According to ML-HSE06 + spin-orbit coupling, GaAs0.5Sb0.5/In0.0625Al0.9375As0.5625Sb0.4375 on AlAs0.1875Sb0.8125(001) (remark: this method failed a lab check) has a VBO (GaAs0.5Sb0.5 − In0.0625Al0.9375As0.5625Sb0.4375) of 0.48 eV.